Machine-learning estimates, not calculations

* V2GaC(0001) [P6_3/mmc] on top of Mo3Ga(100) [Pm-3n]: surrogate r2SCAN+rVV10 interfacial work of separation 5.16 J m⁻²
* Pb(110) [Fm-3m] on top of RbIO3(11-20) [R3m]: surrogate r2SCAN+rVV10 (remark: this method failed a lab check: work of separation) interfacial work of separation 0.38 J m⁻²